Estimates, from a fitted model

Fe0.8Ta0.2 (P63/mmc)    ML-estimated Young's modulus    261 gigapascals